Machine-learning estimates, not calculations

{"formula": "wurtzite GaN", "case": "Lu on Ga's site next to Si on N's site", "xc": "estimated HSE06", "binding energy (positive if they attract) (Lu_Ga(0) + Si_N(+1) → Lu_Ga–Si_N(+1)) [eV]": -0.01}
{"formula": "TiO2", "sg": "P42/mnm", "case": "interstitial Sb atom, q = -1, rutile", "xc": "surrogate r2SCAN", "diffusion barrier [eV]": 1.16}
{"formula": "In2O3", "sg": "Ia-3", "case": "+4 state of mobile interstitial Se, bixbyite", "xc": "ML-r2SCAN", "activation energy for migration [eV]": 1.58}
{"formula": "monoclinic HfO2", "sg": "P21/c", "case": "1NN complex of a single Li atom replacing Hf with one B atom in place of a host Hf atom", "xc": "ML-estimated HSE06", "remark": "shallow levels aren't counted", "+1/0 level, VBM-referenced [eV]": 0.69}
{"formula": "low quartz (SiO2)", "case": "single Ge atom replacing Si paired with substitutional Re on the Si site at nearest-neighbour distance", "xc": "ML-predicted HSE06", "remark": "shallow levels aren't counted", "charge transition level (+2/+1) below the conduction band minimum [eV]": 6.09}
{"formula": "zinc-blende GaP", "case": "selenium replacing a phosphorus atom beside aluminum at a gallium site", "xc": "estimated HSE06", "neutral-state association energy [eV]": 0.02}
{"formula": "bixbyite Sc2O3", "case": "nearest-neighbor pair of a scandium vacancy and boron substituting for scandium", "xc": "ML-estimated HSE06", "remark": "shallow levels aren't counted", "thermodynamic charge transition level (0/-1) from the valence band [eV]": 1.84}
{"formula": "silicon", "case": "extra, interstitial manganese atom next to a Na_i interstitial", "xc": "ML-predicted HSE06", "remark": "shallow levels aren't counted", "energy of the +2/+1 transition above the valence band top [eV]": 0.65}
{"formula": "zinc-blende GaSb", "sg": "F-43m", "case": "Nb on Ga's site next to a vacancy of Ga", "xc": "ML-HSE06", "binding energy (positive if they attract) (Fermi level at the conduction band's bottom) [eV]": 0.06}
{"formula": "cuprite Cu2O", "case": "phosphorus substituting for oxygen beside a C_Cu substitution", "xc": "surrogate HSE06", "defect-pair binding energy for C_Cu(+1) + P_O(0) → C_Cu–P_O(+1) [eV]": 1.82}
{"formula": "monoclinic ZrO2", "sg": "P21/c", "case": "complex of substitutional Ti on the Zr sublattice and interstitial Cu", "xc": "surrogate HSE06", "binding energy (Fermi level at the host's own trapped hole's level) [eV]": 0.25}
{"formula": "bixbyite Y2O3", "case": "extra N atom between lattice sites and interstitial Na on neighbouring sites", "xc": "ML-estimated HSE06", "remark": "shallow levels aren't counted", "-1/-2 thermodynamic level below the CBM [eV]": 1.59}
{"formula": "cubic diamond (C)", "case": "complex of a Si atom occupying a C site and Sn in place of one C atom", "xc": "surrogate HSE06", "remark": "shallow levels aren't counted", "position of the +1/0 level above the VBM [eV]": 1.18}
{"formula": "GeO2", "case": "0 state of the Co interstitial, α-quartz", "xc": "estimated HSE06", "migration barrier [eV]": 0.38}
{"formula": "BN", "sg": "F-43m", "case": "Fe_B substitution next to an extra, interstitial iron atom", "xc": "estimated HSE06", "remark": "shallow levels aren't counted", "energy of the 0/-1 transition above the valence band top [eV]": 4.9}
{"formula": "TaN", "sg": "P-6m2", "case": "substitutional Hf on the N sublattice diffusing with a N vacancy, WC-type", "xc": "estimated r2SCAN", "migration barrier [eV]": 4.61}
{"formula": "SiC", "sg": "F-43m", "case": "Ti migration by the interstitial mechanism, 3C, charge +1", "xc": "ML-estimated r2SCAN", "migration barrier [eV]": 2.36}
{"formula": "zinc-blende GaAs", "sg": "F-43m", "case": "Ca_Ga-Te_As pair", "xc": "ML-HSE06", "binding energy when E_F lies at the valence band's top [eV]": 0.43}
{"formula": "Ag", "case": "P_Ag with a neighbouring V_Ag, fcc", "xc": "estimated r2SCAN", "migration barrier [eV]": 0.53}
{"formula": "crystalline InGaZnO4, with Ga and Zn ordered in rows", "case": "K at an interstitial site adjacent to a vacancy left by a missing Ga atom", "xc": "ML-predicted HSE06", "binding energy (attraction positive) for v_Ga(-3) + K_i(+1) → v_Ga–K_i(-2) [eV]": 2.45}
{"formula": "α-Al2O3", "case": "N at a site normally held by O directly beside Fe on the Al sublattice", "xc": "ML-HSE06", "energy lowering upon pairing, Fe_Al(+1) + N_O(+3) → Fe_Al–N_O(+4) [eV]": -0.02}
{"formula": "wurtzite ZnO", "sg": "P63mc", "case": "complex of Mn occupying one Zn site and substitutional S on the O site at nearest-neighbour separation", "xc": "surrogate HSE06", "remark": "shallow levels aren't counted", "+2/+1 ionization level above the VBM [eV]": 0.29}
{"formula": "Y3Al5O12", "sg": "Ia-3d", "case": "migration of interstitial C, garnet, charge +4", "xc": "ML-r2SCAN", "long-range migration barrier [eV]": 1.45}
{"formula": "β-Ga2O3", "case": "nearest-neighbor pair of a Co interstitial and an extra, interstitial Be atom", "xc": "estimated HSE06", "complex binding energy for total charge +3 [eV]": -0.64}